These calculated values have been blurred a little, so none is exact

At the approximate HSE06 level, the H_i-O_i complex in silicon shows a binding energy of the pair in charge state -1 of 0.47 eV. According to approximate HSE06, Y on Hf's site next to Zr on Hf's site in monoclinic HfO2 (space group P21/c) has a binding energy in the neutral charge state of 0.56 eV.